Machine-learning estimates, not calculations

{"formula": "ferroelectric orthorhombic HfO2", "case": "substitutional Sn on the Hf site with the Ta-on-Hf substitution as its nearest neighbour", "xc": "estimated HSE06", "remark": "shallow levels aren't counted", "thermodynamic -4/-5 level above the valence band [eV]": 5.55}
{"formula": "wurtzite BeO", "sg": "P63mc", "case": "vacancy of O next to interstitial vanadium (V, which isn't a vacancy)", "xc": "surrogate HSE06", "E_bind for EF = Ev + Eg/2 (positive means attraction) [eV]": 2.18}
{"formula": "4H-SiC", "case": "Se on C's site next to a vacancy of Si", "xc": "ML-estimated HSE06", "Fermi-level-dependent binding energy at the valence band's top [eV]": 2.49}
{"formula": "wurtzite AlN", "case": "Se substituting for N with Mn at an interstitial site as its nearest neighbour", "xc": "surrogate HSE06", "fixed-charge binding energy (q = +1) [eV]": 0.2}
{"formula": "wurtzite GaN", "case": "nearest-neighbor pair of a Cr atom at an interstitial site and Si substituting for N", "xc": "surrogate HSE06", "remark": "shallow levels aren't counted", "energy of the +1/0 transition above the valence band top [eV]": 2.47}
{"formula": "litharge-type SnO", "case": "Ga on Sn's site next to Li on Sn's site", "xc": "ML-estimated HSE06", "charge-neutral pair binding energy [eV]": 0.49}
{"formula": "bulk hexagonal BN", "case": "Sr on the B sublattice with an interstitial Cu atom as its nearest neighbour", "xc": "ML-predicted HSE06", "remark": "shallow levels aren't counted", "transition level for +1/0 relative to the VBM [eV]": 1.77}
{"formula": "cubic InP", "sg": "F-43m", "case": "single Sr atom replacing In as a nearest neighbour of substitutional Lu on the In site", "xc": "surrogate HSE06", "binding energy with the Fermi level at the conduction band's bottom [eV]": 0}